Surrogate-model predictions

[ML-r²SCAN+rVV10] tetragonal FePt (100) covered by B2 ErMg (111): work of separation = 3.9 J/m²
[ML-r²SCAN+rVV10] chalcopyrite MgGeP2 (101) covered by cubic CuBr (110): work of separation = 0.8 J/m²
[ML-r²SCAN+rVV10] cubic LiBr (110) covered by cubic Cu3Au (100) (remark: this method failed a lab check: work of separation): work of separation = 0.6 J/m²
[ML-r²SCAN+rVV10] Ce (111)/Ta3N5 (110) (pseudobrookite type) stack (remark: this method failed its lab check): work of separation = 2.9 J/m²
[ML-r²SCAN+rVV10] R-3 ZnSnF6(01-12) on I-42d AgAlTe2(110): work of separation = 0.3 J/m²
[ML-r²SCAN+rVV10] cubic Cu3Au (111) covered by B2 HoMg (110): work of separation = 2.8 J/m²
[ML-r²SCAN+rVV10] cubic TbHg (110) covered by hexagonal LaGa2 (0001): work of separation = 2.1 J/m²
[ML-r²SCAN+rVV10] δ-Ni2Si (001) covered by CsCl-type TbZn (110): work of separation = 3.6 J/m²
[ML-r²SCAN+rVV10] trigonal IrGe4 (0001) covered by cubic ZrRu (100): work of separation = 4.3 J/m²
[ML-r²SCAN+rVV10] Pmmn TaNi3(010) on Cmcm Pd3S(001): work of separation = 4.4 J/m²
[ML-r²SCAN+rVV10] Fm-3m TiN(100) on R-3c Ni3C(10-14): work of separation = 2.8 J/m²
[ML-r²SCAN+rVV10] B2 VTc (100) covered by hexagonal LaGa2 (10-12): work of separation = 3.6 J/m²
[ML-r²SCAN+rVV10] Pm-3m HfRu(100) on Fm-3m Xe(111) (remark: this method failed a lab check: work of separation): work of separation = 0.5 J/m²
[ML-r²SCAN+rVV10] Fm-3m K2PtCl6(100) on I4/mmm Ca4As2O(001): work of separation = 0.6 J/m²
[ML-r²SCAN+rVV10] rock-salt KF (100) covered by cubic Nb3Ge (100) (remark: this method failed a lab check: work of separation): work of separation = 0.8 J/m²
[ML-r²SCAN+rVV10] P4/nmm ZrS(001) on R-3m Y2C(0001): work of separation = 1.9 J/m²
[ML-r²SCAN+rVV10] hexagonal MoSe2 (0001) covered by cubic ZrN (100) (remark: this method failed a lab check: work of separation): work of separation = 0.9 J/m²
[ML-r²SCAN+rVV10] monoclinic HfZrO4 (001) [ferroelectric hafnia (100)] covered by rhombohedral BaSiF6 (10-10): work of separation = 0.7 J/m²
[ML-r²SCAN+rVV10] rhombohedral RbDyO2 (0001) covered by tetragonal FePt (101) (remark: this method failed a lab check: work of separation): work of separation = 0.4 J/m²
[ML-r²SCAN+rVV10] trigonal SnS2 (0001) covered by delafossite PtCoO2 (01-12) (remark: this method failed a lab check: work of separation): work of separation = 0.8 J/m²
[ML-r²SCAN+rVV10] I-43m Pd16S7(110) on P42/mnm IrO2(100): work of separation = 2.4 J/m²
[ML-r²SCAN+rVV10] Ni(111) on V2C(110) (ζ-Fe2N structure) (remark: this method has passed no lab check, and failed one on pairs that react): work of separation = 4.2 J/m²
[ML-r²SCAN+rVV10] L12 NbRh3 (100) covered by α-Ti3AlC2 (0001): work of separation = 5.6 J/m²
[ML-r²SCAN+rVV10] Pd (111)/MgF2 (110) (rutile type) stack (remark: this method failed a lab check: a work of adhesion's change between two substrates): work of separation = 0.6 J/m²